At the ML-r2SCAN+rVV10 level, amorphous hafnium indium oxynitride (Hf0.65In0.35O1.327N0.332) (remark: a learned potential made the glass) shows an elastic modulus of 135 GPa.

At the ML-DFT-r2SCAN level, RuCrNb2 (No. 123) shows a bulk modulus of 234 GPa.

At the ML-DFT-HSE06 level, interstitial H (H_i) in Cu2SiTe3 (No. 9) (remark: further charges may be stable) shows a charge-state transition level (-/0) referenced to the VBM of 0.13 eV.

At the ML-r2SCAN+rVV10 level, the hexagonal AlN(10-10)/orthorhombic RuAs2(001) interface (remark: this method failed a lab check) shows a W_sep of 1.98 J m⁻².

At the ML-r2SCAN+rVV10 with HSE06 band edges level, a Ni(100) contact to 1L HfS2 (remark: this method failed a lab check) shows an n-type barrier height of 0.43 eV.

At the ML-RPBE level, the (101) surface of Mn2Zn5Tc2GeW (Pm) shows an E_ad of H using RPBE of -0.55 eV.

According to ML-r2SCAN+U, the (110) surface of Sr4Cu2O7 (C2/m) has a VBM depth below vacuum of 3.55 eV.

At the ML-r2SCAN+rVV10 level, a-Ta0.79Te0.12Si0.09Ox (remark: a learned potential made the glass) shows a ΔE_f of -2.81 eV per atom.